# Predictions of a model fitted to DFT for real and hypothetical materials (not simulated directly)

monoclinic Br8 I2 Rb6 Sn1 Sr4 in Cm | ML-r2SCAN+rVV10 | conduction-band effective mass: 0.55 m_0